LaTlZn2GeSe6 (Pc) | ML-HSE | ε_inf 6.69
Al2Ge (P4/nmm) | ML-r²SCAN | bulk elastic modulus 79 GPa
AgCdMgS₄Tl (#2) | ML-r²SCAN | bulk elastic modulus 53 GPa
(213̄0)-oriented intermetallic CsBa₂ surface (#194) | ML-r2SCAN+rVV10 | work function φ 2.14 eV